# Machine-learning estimates for known or invented materials

Compound, Space group, Theory, Remark, Top optical phonon [cm⁻¹]
In3SbO6, R-3, ML-DFT (r2SCAN), without LO-TO splitting, 614
WMoCaS5, "P4/mmm, no. 123", ML-r2SCANh, without LO-TO splitting, 478
ordered Rb0.5Na0.5AsF6, "R-3m, no. 166", ML-DFT (r2SCAN), without LO-TO splitting, 724
InNa2BS4, "I-4, no. 82", ML-r2SCANh, without LO-TO splitting, 634
TaBa2N3, "Cmcm, no. 63", ML-DFT (r2SCAN), without LO-TO splitting, 871
HfCa2Se4, "Pbam, no. 55", ML-DFT (r2SCAN), without LO-TO splitting, 249
CaSrMnTe3, Cmcm, ML-r2SCAN+rVV10, without LO-TO splitting, 211
Ag3Nb3BeO15, "R3c, no. 161", ML-DFT (r2SCAN), without LO-TO splitting, 1015
ordered Sr0.5Ca0.5HfO3, "Imm2, no. 44", ML-DFT (r2SCAN), without LO-TO splitting, 799
GaSi2As, "I-42d, no. 122", ML-HSEsol, without LO-TO splitting, 456
K7SmIrTa7O24, P1, ML-DFT (r2SCAN), without LO-TO splitting, 902
AgBS2, "C2/m, no. 12", ML-r2SCAN+rVV10, without LO-TO splitting, 987
ZrMg3Na6Ge2O12, "P1, no. 1", ML-r2SCAN+U, without LO-TO splitting, 778
HgSmCsTe3, "Cmcm, no. 63", ML-r2SCAN+rVV10, without LO-TO splitting, 152
CuPt3, "P-1, no. 2", ML-DFT (r2SCAN), without LO-TO splitting, 226
GaAl6Na2AsO14, "P2/m, no. 10", ML-DFT (r2SCAN), without LO-TO splitting, 871